Machine-learning estimates, not calculations

{"formula": "PtGe2(010) (Pnnm) covered by Ta2Se(001) (P4/nmm)", "xc": "ML-estimated r2SCAN+rVV10", "W_sep [J m⁻²]": 0.59}
{"formula": "P4/mmm Sr2Nb5O9(001) on Fm-3m LaH2(111)", "xc": "ML-estimated r2SCAN+rVV10", "W_sep [J m⁻²]": 1.19}
{"formula": "P6/mmm LaZn5(10-10) on P4/mbm V3B2(110)", "xc": "ML-estimated r2SCAN+rVV10", "W_sep [J m⁻²]": 3.68}
{"formula": "I4/mcm Ta2B(101) on P63mc AlN(10-10)", "xc": "ML-estimated r2SCAN+rVV10", "remark": "this method failed a lab check: work of separation", "W_sep [J m⁻²]": 2.71}
{"formula": "Nb(110) on W-ended WC(0001) (tungsten carbide structure)", "xc": "ML-estimated r2SCAN+rVV10", "remark": "this method has passed no lab check, and failed one on pairs that react", "W_sep [J m⁻²]": 5.16}
{"formula": "V3Sb(110) (Pm-3n) covered by HfRu(110) (Pm-3m)", "xc": "ML-estimated r2SCAN+rVV10", "W_sep [J m⁻²]": 4.46}
{"formula": "PtF4(010) (Fdd2) covered by K2PtS2(001) (Immm)", "xc": "ML-estimated r2SCAN+rVV10", "W_sep [J m⁻²]": 1.53}
{"formula": "Ca4P2O(001) (I4/mmm) covered by AlN(10-10) (P6_3mc)", "xc": "ML-estimated r2SCAN+rVV10", "W_sep [J m⁻²]": 1.16}
{"formula": "P-3m1 CaI2(0001) on I4/mmm Ca4As2O(001)", "xc": "ML-estimated r2SCAN+rVV10", "W_sep [J m⁻²]": 0.19}
{"formula": "P63/mmc V2GaC(0001) on I4/mmm In(001)", "xc": "ML-estimated r2SCAN+rVV10", "W_sep [J m⁻²]": 3.03}
{"formula": "CsH(100) (Fm-3m) covered by Ta2Si(211) (I4/mcm)", "xc": "ML-estimated r2SCAN+rVV10", "remark": "this method failed a lab check: work of separation", "W_sep [J m⁻²]": 0.95}
{"formula": "R-3m KPrS2(10-14) on I-42m Cu2CdSnTe4(001)", "xc": "ML-estimated r2SCAN+rVV10", "W_sep [J m⁻²]": 0.55}